Rough figures, taken from calculations and perturbed at random

Formula, Space group, Case, Functional, Remark, Result
β-Ga2O3, -, H_i-O_i complex, approximate HSE06, -, binding energy (positive if they attract) (H_i(+1) + O_i(-2) → H_i–O_i(-1)) 1.5 eV
monoclinic HfO2, P21/c, S_O-H_i complex, approximate HSE06, S_O–H_i(+5) may not be converged; a level of S_O–H_i may be missing, binding energy associated with S_O(+4) + H_i(+1) → S_O–H_i(+5) -0.55 eV
4H-SiC, -, 1NN complex of the Ti_Si substitutional defect with the Cl-on-C substitution, approximate HSE06, -, pair binding energy (Cl_C(-1) + Ti_Si(0) → Cl_C–Ti_Si(-1)) 0.99 eV